Estimated by a model fitted to DFT

crystal  system  theory  binding energy of the +1 complex [eV]
4H-SiC  sulfur at a silicon site next to a N_i interstitial  estimated HSE06  2.16